Estimated by a model fitted to DFT

1. YF3 (Pnma), Ge hopping between interstitial positions, orthorhombic, q = -2: ML-estimated DFT-HSE06 migration barrier 0.94 eV
2. ZrN (Fm-3m), Sn–vacancy pair moving on the N sublattice, rock-salt: surrogate DFT-r2SCAN migration barrier 4.2 eV
3. GeO2 (P42/mnm), Mo hopping between interstitial positions, rutile, q = +2: estimated DFT-HSE06 migration barrier 1.84 eV
4. WS2 (P63/mmc), Hf hopping between interstitial positions, bulk 2H, q = +2: ML-estimated DFT-r2SCAN migration barrier 1.56 eV
5. SnO2 (P42/mnm), Ga hopping between interstitial positions, rutile, q = +1: ML-estimated DFT-HSE06 migration barrier 0.52 eV
6. In2O3 (Ia-3), H hopping between interstitial positions, bixbyite, q = +1: ML-predicted DFT-r2SCAN migration barrier 0.96 eV
7. Al2O3 (C2/m), Sr migration by the vacancy mechanism, θ-phase, on Al's site, paired with a vacancy of Al, charge -4: ML-estimated DFT-r2SCAN migration barrier 2.98 eV
8. BeO (P63mc), P hopping between interstitial positions, wurtzite, q = -1: surrogate DFT-HSE06 migration barrier 1.5 eV
9. Y3Al5O12 (Ia-3d), C hopping between interstitial positions, garnet, q = +2: estimated DFT-HSE06 migration barrier 1.32 eV
10. BAs (F-43m), N migration by the interstitial mechanism, zinc-blende, charge +3: ML-predicted DFT-r2SCAN migration barrier 1.61 eV
11. HfO2 (Pca21), Pd hopping between interstitial positions, polar orthorhombic, q = 0: surrogate DFT-HSE06 migration barrier 1.4 eV
12. La2O3 (P-3m1), Te–vacancy pair moving on the O sublattice, hexagonal, q = +2: ML-estimated DFT-HSE06 migration barrier 2.26 eV
13. SiC (F-43m), Cl–vacancy pair moving on the Si sublattice, 3C, q = -1: ML-DFT-HSE06 migration barrier 4.84 eV
14. ZnTe (F-43m), Nb migration by the vacancy mechanism, zinc-blende, on Zn's site, paired with a vacancy of Zn, charge -2: estimated DFT-r2SCAN migration barrier 1.55 eV
15. TiO2 (I41/amd), Ta hopping between interstitial positions, anatase, q = +5: ML-predicted DFT-r2SCAN migration barrier 2.29 eV
16. AlAs (F-43m), Si migration by the interstitial mechanism, zinc-blende, charge +1: ML-estimated DFT-r2SCAN migration barrier 1.01 eV
17. CoSi2 (Fm-3m), In–vacancy pair moving on the Si sublattice, fluorite-type: estimated DFT-r2SCAN migration barrier 2.25 eV
18. CaF2 (Fm-3m), Ge hopping between interstitial positions, fluorite-type, q = 0: surrogate DFT-HSE06 migration barrier 0.74 eV
19. TaC (Fm-3m), Sb–vacancy pair moving on the Ta sublattice, rock-salt: ML-estimated DFT-r2SCAN migration barrier 4.87 eV
20. LaAlO3 (R-3c), Cu hopping between interstitial positions, rhombohedral, q = 0: ML-DFT-r2SCAN migration barrier 1.24 eV
21. InGaAs2 (P-4m2), Bi hopping between interstitial positions, ordered zinc-blende, q = +1: ML-predicted DFT-r2SCAN migration barrier 0.78 eV
22. Ge, Cr hopping between interstitial positions, q = +2: surrogate DFT-r2SCAN migration barrier 0.58 eV
23. Ga2O3 (C2/m), Mn migration by the interstitial mechanism, β-phase, charge +1: ML-DFT-r2SCAN migration barrier 0.3 eV
24. NiSi (Pnma), In–vacancy pair moving on the Ni sublattice, orthorhombic: ML-DFT-r2SCAN migration barrier 2.61 eV
25. GaSb, C–vacancy pair moving on the Ga sublattice, q = +2: estimated DFT-r2SCAN migration barrier 2.3 eV
26. HfSiO4 (I41/amd), vanadium hopping between interstitial positions, zircon-type, q = +5: surrogate DFT-r2SCAN migration barrier 1.09 eV
27. ZnSe, Si–vacancy pair moving on the Zn sublattice, q = -2: ML-DFT-r2SCAN migration barrier 1.69 eV
28. Cu2O (Pn-3m), Ag hopping between interstitial positions, cuprite, q = +2: estimated DFT-r2SCAN migration barrier 0.42 eV
29. TaN (P-6m2), Re migration by the vacancy mechanism, WC-type, on N's site, paired with a vacancy of N: ML-estimated DFT-r2SCAN migration barrier 4.86 eV
30. Ru (P63/mmc), B migration by the vacancy mechanism, hcp, on Ru's site, paired with a vacancy of Ru: ML-predicted DFT-r2SCAN migration barrier 1.61 eV
31. Si3N4 (P63/m), Lu migration by the interstitial mechanism, β-phase, charge +3: surrogate DFT-r2SCAN migration barrier 0.4 eV
32. SiGe (F-43m), Zr hopping between interstitial positions, ordered zinc-blende, q = +2: ML-DFT-HSE06 migration barrier 1.97 eV